Rough figures, taken from calculations and perturbed at random.

Using approximate r²SCAN+rVV10 with HSE06 band edges, we find that the conduction-band edge of SnSe above that of Cu2ZnSiTe4 for Pnma SnSe(100) on I-42m Cu2ZnSiTe4(103) is about 0.37 eV.
The approximate r²SCAN+rVV10 with HSE06 band edges result for the conduction-band edge of SrS2 above that of CuAlTe2 of a film of SrS2(112) on CuAlTe2(110) is about -0.5 eV.
The value we adopt for the approximate r²SCAN+rVV10 with HSE06 band edges conduction-band edge of SnO2 above that of CaO2 of a film of SnO2(110) on CaO2(001) is -4.47 eV.
Result for a film of NaInS2(10-14) on CdZnTe2(100) [zincblende (110)], approximate r²SCAN+rVV10 with HSE06 band edges level, conduction-band edge of NaInS2 above that of CdZnTe2: about -0.59 eV.
The table lists the approximate r²SCAN+rVV10 with HSE06 band edges conduction-band edge of Nb2O5 above that of LaAlO3 for a film of Nb2O5(100) on cubic LaAlO3(110) as -0.66 eV.
Note on R-3m RbErO2(10-14) on Ia-3 Lu2O3(110) (remark: 4f levels left out): conduction-band edge of RbErO2 above that of Lu2O3 with approximate r²SCAN+rVV10 with HSE06 band edges is about 0.18 eV.
Modelling a film of BaSe(100) on GdNbO4(110) (remark: 4f levels left out) with approximate r²SCAN+rVV10 with HSE06 band edges, one finds that the conduction-band edge of BaSe above that of GdNbO4 is -0.52 eV.
The conduction-band edge of GeSe above that of Bi2TeO6 for a film of GeSe(001) on Bi2TeO6(010), according to approximate r²SCAN+rVV10 with HSE06 band edges, is 0.84 eV.
Entry for a film of AlGa3N4(010) [wurtzite (11-20)] on Bi2GeTe4(0001): approximate r²SCAN+rVV10 with HSE06 band edges conduction-band edge of AlGa3N4 above that of Bi2GeTe4 = about 2.3 eV.
With exchange and correlation described by approximate r²SCAN+rVV10 with HSE06 band edges, the conduction-band edge of BN above that of In2Ge2O7 for a film of cubic BN(100) on In2Ge2O7(010) is about 4.06 eV.
Turning to a film of InN(10-10) on NiCl2(0001), the approximate r²SCAN+rVV10 with HSE06 band edges conduction-band edge of InN above that of NiCl2 amounts to about -0.9 eV.
With the approximate r²SCAN+rVV10 with HSE06 band edges functional, the conduction-band edge of Zn2SnO4 above that of Cu2CdGeSe4 for a film of Zn2SnO4(010) [spinel (110)] on Cu2CdGeSe4(001) works out to 0.40 eV.
